Surrogate-model predictions

At the ML-r2SCAN+rVV10 level, cubic SrMg (100) deposited on tetragonal TmOI (001) (remark: this method failed a lab check: work of separation) shows a work of separation of 0.8 J/m2.
At the ML-r2SCAN+rVV10 level, anti-ThCr2Si2-type La2BiO2 (103) deposited on cubic Yb (111) shows a work of separation of 1.4 J/m2.
At the ML-r2SCAN+rVV10 level, P-3m1 PtTe2(0001) on Fm-3m LaH2(110) shows a work of separation of 1.1 J/m2.
According to ML-r2SCAN+rVV10, orthorhombic Ba5Sb4 (100) deposited on rock-salt MgO (100) has a work of separation of 0.4 J/m2.
According to ML-r2SCAN+rVV10, Im-3m W(100) on I4/mmm SnF4(001) (remark: this method failed a lab check: work of separation) has a work of separation of 2.3 J/m2.
At the ML-r2SCAN+rVV10 level, cubic RbCaF3 (110) deposited on chalcopyrite AgAlTe2 (110) shows a work of separation of 0.9 J/m2.
According to ML-r2SCAN+rVV10, hexagonal Sr (0001) deposited on C15 LuIr2 (110) has a work of separation of 2.7 J/m2.
At the ML-r2SCAN+rVV10 level, trigonal Ge2As2Te5 (0001) deposited on trigonal SrMg2Bi2 (0001) shows a work of separation of 0.5 J/m2.
According to ML-r2SCAN+rVV10, P6/mmm ScB2(0001) on C2/m AlWO4(20-1) (remark: this method failed a lab check: work of separation) has a work of separation of 3.4 J/m2.
At the ML-r2SCAN+rVV10 level, bcc Ta (110) deposited on tetragonal Hf2Si (211) shows a work of separation of 4.6 J/m2.
At the ML-r2SCAN+rVV10 level, cubic PbSe (111) deposited on hexagonal ZnS (0001)B shows a work of separation of 0.3 J/m2.
At the ML-r2SCAN+rVV10 level, rhombohedral Bi3Se4 (0001) deposited on orthorhombic Cr3C2 (100) shows a work of separation of 2.7 J/m2.
At the ML-r2SCAN+rVV10 level, tetragonal BaHfN2 (001) deposited on rhombohedral KErS2 (10-14) shows a work of separation of 1 J/m2.
According to ML-r2SCAN+rVV10, cubic FeCo (110) deposited on cubic CsPbF3 (100) (remark: this method failed a lab check: work of separation) has a work of separation of 0.9 J/m2.
At the ML-r2SCAN+rVV10 level, cubic SrHg (100) deposited on tetragonal BaHfN2 (001) (remark: this method failed a lab check: work of separation) shows a work of separation of 1 J/m2.
According to ML-r2SCAN+rVV10, cubic Sr3SnO (100) deposited on body-centered tetragonal In (101) has a work of separation of 1.3 J/m2.
According to ML-r2SCAN+rVV10, F-43m ZnSe(110) on Pnma CaZrO3(010) has a work of separation of 0.9 J/m2.
At the ML-r2SCAN+rVV10 level, Ta(110) on LiAlO2(100) (γ-LiAlO2 structure) (remark: this method failed a lab check: a work of adhesion's change between two substrates) shows a work of separation of 1.2 J/m2.
At the ML-r2SCAN+rVV10 level, hexagonal Ni3N (10-11) deposited on hexagonal AlB2 (10-11) shows a work of separation of 4.6 J/m2.
According to ML-r2SCAN+rVV10, Fdd2 Au2O3(010) on Pnnm OsP2(001) has a work of separation of 3.6 J/m2.
At the ML-r2SCAN+rVV10 level, orthorhombic Ti3B4 (001) deposited on monoclinic ScNbO4 (010) (remark: this method failed a lab check: work of separation) shows a work of separation of 1.9 J/m2.
According to ML-r2SCAN+rVV10, cubic GaP (100) deposited on orthorhombic HfGeTe4 (010) has a work of separation of 0.3 J/m2.
According to ML-r2SCAN+rVV10, Pm-3m HoHg(100) on Pm-3n W(110) has a work of separation of 3.7 J/m2.
At the ML-r2SCAN+rVV10 level, α-MoGe2 (100) deposited on kesterite Cu2ZnGeTe4 (001) (remark: this method failed a lab check: work of separation) shows a work of separation of 1.4 J/m2.
At the ML-r2SCAN+rVV10 level, cubic ScAuSn (110) deposited on orthorhombic Ta3N5 (023) shows a work of separation of 1.7 J/m2.
At the ML-r2SCAN+rVV10 level, fcc Cu (111) deposited on monoclinic ScTaO4 (110) (remark: this method failed a lab check: work of separation) shows a work of separation of 0.8 J/m2.
At the ML-r2SCAN+rVV10 level, cubic CoSi (111) deposited on AlB2-type YSi2 (10-11) shows a work of separation of 3.2 J/m2.
According to ML-r2SCAN+rVV10, anti-ThCr2Si2-type Gd2BiO2 (101) deposited on cubic PdCu3 (100) has a work of separation of 1.7 J/m2.
According to ML-r2SCAN+rVV10, fcc Al (100) deposited on tetragonal ZnSiAs2 (100) (remark: this method failed a lab check: work of separation) has a work of separation of 1 J/m2.
At the ML-r2SCAN+rVV10 level, cubic ZrO2 (110) deposited on β-Mg2V2O7 (001) shows a work of separation of 1.4 J/m2.
According to ML-r2SCAN+rVV10, cubic LaPd3 (110) deposited on tetragonal AlInAs2 (001) [zincblende (100)] (remark: this method failed a lab check: work of separation) has a work of separation of 2.1 J/m2.
According to ML-r2SCAN+rVV10, orthorhombic HfTe5 (010) deposited on β-KBiS2 (11-20) (remark: this method failed a lab check: work of separation) has a work of separation of 0.3 J/m2.